Machine-learned estimates follow: all values approximate what the named method would give, and none is a calculation or measurement. Some random noise has been added.

Checked the ML-estimated HSE06 binding energy (positive if they attract) (between neutral defects) for a pair made of tantalum replacing indium and an oxygen interstitial in InGaZnO4 (P2/m, an ordered alloy) and got 2.29 eV.
In the case of Sn (100) on TiSi₂ (001) (C54 type) with nitrogen impurities at 1.0e15 cm⁻² between them (remark: not checked against measurements), the work of separation (relaxed separated slabs minus the joined interface, per unit area, with the impurity on its preferred side) from ML-estimated r2SCAN is 0.1 J/m2.
With exchange and correlation described by ML-estimated r2SCAN, the interfacial dopant segregation energy for indium at a site normally held by Si at an interface site in the FeB₄/SiGe (001) stack (remark: an idealized interface) is -1.16 eV.
Using ML-estimated HSE06, we find that the complex binding energy (neutral defects, positive means attraction) for carbon on a lattice site next to tellurium on a lattice site in Si-I is 1.23 eV.
